Formula & Space group & Theory & Predicted VBM–CBM gap [eV] \\
\hline
orthorhombic IrSc₂O₅ & Cmc2₁ & ML-DD-RSH-CAM & 2.2 \\
monoclinic Ti₂CaBaO₆ & C2/c & ML-HSE06 & 5.6 \\
tetragonal VAsWO₇ & P4̄ & ML-HSE06 & 3.2 \\
monoclinic NpLa₅S₅ & C2/m & ML-HSE06 & 0.0 \\
trigonal C₃₃Br₄N₉Cl₂O₃F₂₇ & P3 & ML-HSE06 & 3.4 \\
rhombohedral S₃PtAs₈ & R3̄ & ML-HSE06 & 0.7 \\
orthorhombic Fr₃I₄O₂F₁₀ & Pnnm & ML-HSE06 & 1.7 \\
triclinic Ag₂Cr₂P₆O₁₈·8H₂O & P1̄ & ML-HSE06 & 3.9 \\
orthorhombic Ga₂MnSi₃ & Cmmm & ML-HSE06 & 0.0 \\
cubic MoWAg₂O₆ & Fm3̄m & ML-HSE06 & 0.0 \\
C10H15RuClOV & P-1 & ML-HSE06 & 3.3 \\
monoclinic In₂Na₂OS₃ & C2 & ML-DD-r²SCANH with spin-orbit coupling & 3.7 \\
monoclinic In₃PdAg₄H₈ & C2/m & ML-HSE06 & 0.0 \\
NaCaMgCrSi4O12 & C2 & ML-HSE06 & 5.2 \\
monoclinic LuO₂H₂Cl & P2₁/m & ML-GW (G0W0 from r²SCAN) & 7.7 \\
monoclinic La₄Si₂PO₈Cl & P2₁/m & ML-HSE06 & 3.0 \\